Estimates, from a fitted model

For each compound: ML-estimated energy gap [eV]; ML-estimated volume per atom [Å³]; ML-estimated energy of formation [eV/atom]
Cu3NO14Ta5 is 2.33 12.26 -2.4
SrTi0.95Hf0.05O3 is 3.22 11.94 -3.5
As2FeS6 is 1.40 20.8 -0.23
YbNi0.05Fe0.95Ge2O7 (#11) is 3.15 12.33 -2.4
S11Tl4V2 is 1.52 24.8 -0.49
CdHgTe4Ti is 0.80 31.5 -0.46
RuSSn is 0.77 17.98 -0.43
Sr3SnI2 is 1.42 40.0 -1.4